{"compound": "PrMg2(111)/FeTe2(111) [Pa-3] contact", "method": "ML-r2SCAN+rVV10 with HSE06 band edges", "remark": "this method failed a lab check; 4f levels left out", "electron barrier [eV]": -0.1}
{"compound": "ScPO4(100)–AgMg(110) interface", "method": "ML-r2SCAN+rVV10 with HSE06 band edges", "electron barrier [eV]": 1.4}